Estimated by a model fitted to DFT

With estimated r2SCAN+rVV10, we obtain for cubic Ba3SnO(110) on a tetragonal TiGa3(112) substrate a work of separation of 1.01 J m⁻².
Calculations on P213 CoSi(110) on Im-3m Ra(110) with estimated r2SCAN+rVV10 yield a work of separation of 2 J m⁻².
With estimated r2SCAN+rVV10, we obtain for tetragonal InGaAs2(100) [zincblende (110)] on a PbFCl-type NdSF(001) substrate a work of separation of 0.59 J m⁻².
Calculations on orthorhombic Y3Ge5(001) on a cubic HfRu(110) substrate with estimated r2SCAN+rVV10 yield a work of separation of 2.91 J m⁻².
With estimated r2SCAN+rVV10, we obtain for hexagonal Ta2GaC(0001) on a C40 TaGe2(10-11) substrate a work of separation of 4.27 J m⁻².
With estimated r2SCAN+rVV10, we obtain for Cmcm Pd3S(001) on Pa-3 ZnSe2(110) (remark: this method failed a lab check: work of separation) a work of separation of 1.67 J m⁻².
Calculations on L12 VRh3(110) on a rhombohedral InF3(10-14) substrate with estimated r2SCAN+rVV10 (remark: this method failed a lab check: work of separation) yield a work of separation of 2.28 J m⁻².
With estimated r2SCAN+rVV10, we obtain for tetragonal ZrO2(001) on a SiC(110) [F-43m] substrate a work of separation of 2.89 J m⁻².
With estimated r2SCAN+rVV10, we obtain for cubic PmPo(100) on a cubic TaN(100) substrate a work of separation of 1.53 J m⁻².
Calculations on orthorhombic Ru2Si(001) on a bcc K(110) substrate with estimated r2SCAN+rVV10 yield a work of separation of 1.38 J m⁻².
Calculations on cubic Sr3SnO(100) on a WC-type ZrTe(10-10) substrate with estimated r2SCAN+rVV10 yield a work of separation of 1.2 J m⁻².
With estimated r2SCAN+rVV10, we obtain for cubic TmMg(110) on a hexagonal BN(0001) substrate (remark: this method failed a lab check: work of separation) a work of separation of 0.54 J m⁻².
With estimated r2SCAN+rVV10, we obtain for bcc Nb(100) on a hexagonal Cr2AlC(0001) substrate a work of separation of 4.51 J m⁻².
With estimated r2SCAN+rVV10, we obtain for Cmc21 MoP2(111) on P-3m1 CaMg2As2(0001) (remark: this method failed a lab check: work of separation) a work of separation of 1.12 J m⁻².
With estimated r2SCAN+rVV10, we obtain for tetragonal LaOCl(001) on a monoclinic NdSe2(100) substrate a work of separation of 0.83 J m⁻².
With estimated r2SCAN+rVV10, we obtain for fcc Rh(110) on a cubic BAs(110) substrate (remark: this method failed a lab check: work of separation) a work of separation of 3.9 J m⁻².